crystal; symmetry; functional; refractive index n (λ → ∞)
C₁₇H₁₃F₄NbOS; P-1, No. 2; ML-r2SCAN+rVV10 shifted to the HSE06 gap; 1.91
Rb3KCu2P2; Pm; ML-r2SCAN+rVV10 shifted to the HSE06 gap; 2.43
C₁₁H₁₅Cl₅O₃; P-1, No. 2; ML-r2SCAN+rVV10 shifted to the HSE06 gap; 1.64
Cd2La8Mn5Ti5O30; P-1; ML-r2SCAN+U shifted to the HSE06 gap; 2.42
F₄NaNb; P4/mmm, No. 123; ML-r2SCAN shifted to the HSE06 gap; 1.61
Ga₂SbTe₄; P4/nnc, No. 126; ML-r2SCAN+rVV10 shifted to the HSE06 gap; 3.47
AgAsCuO₄; P2₁/c, No. 14; ML-r2SCAN shifted to the HSE06 gap; 2.00
Ba12Co10Se27; P1; ML-r2SCAN+U shifted to the HSE06 gap; 2.87
O₆Pd₂W; P6₃mc, No. 186; ML-r2SCAN shifted to the HSE06 gap; 3.14
BaBr₄K₂; C2/m, No. 12; ML-r2SCAN+rVV10 shifted to the HSE06 gap; 1.65
FrMnBr3; P63/mmc; ML-r2SCAN+U+rVV10 shifted to the HSE06 gap; 1.85
Be₃LiNaO₄; R32, No. 155; ML-r2SCAN shifted to the HSE06 gap; 1.63
Br₃Cd₂Cl₄Rb₃; P-3m1, No. 164; ML-r2SCAN+rVV10 shifted to the HSE06 gap; 1.75
FeHgI₃; P-1, No. 2; ML-r2SCAN+U+rVV10 shifted to the HSE06 gap; 2.31
Au₆Cl₂H₄; P2₁/c, No. 14; ML-r2SCAN+rVV10 shifted to the HSE06 gap; 2.89
KNaS₃Ti; Cmcm, No. 63; ML-r2SCAN+rVV10 shifted to the HSE06 gap; 2.27
LaO₆Sr₂W; P-1, No. 2; ML-r2SCAN+U shifted to the HSE06 gap; 2.12
BrCdClO₂Pb₂; Cm, No. 8; ML-r2SCAN shifted to the HSE06 gap + SOC; 2.21
CuIn₃O₆; P-1, No. 2; ML-r2SCAN shifted to the HSE06 gap; 2.34
AuBiKRbSn₂; P-1, No. 2; ML-r2SCAN+rVV10 shifted to the HSE06 gap; 3.68
BiLi₂Se₄Y; P2/m, No. 10; ML-r2SCAN shifted to the HSE06 gap + SOC; 2.96
C₂₀H₃₄La₄O₈; P-1, No. 2; ML-r2SCAN+rVV10 shifted to the HSE06 gap; 1.69
As₃Ge₃MgO₁₀; R3, No. 146; ML-r2SCAN shifted to the HSE06 gap; 1.91
AlH2SBr3; Pmn21; ML-r2SCAN+rVV10 shifted to the HSE06 gap; 1.78
Cl₇Mn₂Rb₃; I4/mmm, No. 139; ML-r2SCAN+U+rVV10 shifted to the HSE06 gap; 1.69
MgNa₂NbO₅; P-1, No. 2; ML-r2SCAN+U shifted to the HSE06 gap; 1.84
AsO₄Tl; I4₁/amd, No. 141; ML-r2SCAN+rVV10 shifted to the HSE06 gap; 2.01
BiGaS₅Sr₂; Ama2, No. 40; ML-r2SCAN+rVV10 shifted to the HSE06 gap; 2.51
AuGe16F31; Pm; ML-r2SCAN+rVV10 shifted to the HSE06 gap; 1.76
Gd4ICl3O4; P4/nmm; ML-r2SCAN shifted to the HSE06 gap + SOC; 2.05
Cu₃Fe₂O₁₂Sb₂Sr; Pn-3, No. 201; ML-r2SCAN+U shifted to the HSE06 gap; 2.16
Fr₂O₆SiU; Fm-3m, No. 225; ML-r2SCAN shifted to the HSE06 gap + SOC; 1.95